Estimated by a model fitted to DFT

ML-estimated r2SCAN+rVV10 predicts that the Pb (111)/PtSi (100) interface has an ideal work of separation of 1.91 J/m2.